Estimates, from a fitted model

For each compound: ML-estimated Debye characteristic temperature [K]; ML-estimated energy of formation [eV/atom]; ML-estimated volume per atom [Å³]
MgNi5P | 420, -0.40, 11.88
BaScNi2As3 | 280, -0.90, 20.2
NdRhSn3 | 230, -0.72, 23.2
Li2P0.01Bi0.99Au | 180, -0.47, 18.46
Bi2Se2.36Te0.64 | 180, -0.26, 29.7
Fe2RbO6 | 270, -1.23, 15.08
Sr8Ba3Se7O28 | 330, -2.33, 15.43
Tb4FeGa11.33Ge0.67 | 320, -0.55, 18.39
Mo0.22Ta0.78S2 | 270, -1.10, 19.03
AgLuH2Se2S | 190, -0.84, 18.41
Li0.6Sn1.4Ge0.6As2 | 250, -0.23, 24.4
Sm2AlTlO5 | 340, -3.17, 14.70
Ir3Hg5Y | 180, -0.19, 19.82
Ba9P5I6 (P2_1/c, no. 14) | 160, -1.66, 39.8
Sn2AlTe5 | 160, -0.36, 32.4
ZrZnIr (Pnma, no. 62) | 280, -0.68, 17.01
DyCuSb (P63mc) | 290, -0.76, 21.7
TeOsIn3 | 190, -0.17, 24.2
Ag9Co9S16 | 260, -0.38, 17.07
Au2TaScHfEr2 | 200, -0.51, 21.9
HoPd0.75Pt0.25 | 220, -0.99, 21.0
MoTe1.9Se0.1 | 210, -0.34, 24.6
Pb3FeSr5 | 170, -0.48, 34.0
AlMn6LuGe5 | 440, -0.33, 14.81
Fe13Ga9 | 360, -0.16, 13.36
Rh2SnLu | 290, -0.92, 17.15
PrSb2Rh2C | 260, -0.58, 18.75
BeAsS | 400, -0.66, 17.72
P0.1B0.9 | 1200, -0.28, 8.46
LaC2P2 | 320, -0.46, 19.04
Rh30Y3Cr2O10 | 350, -0.73, 13.35
Ti3Cs4Te9 | 120, -1.00, 38.7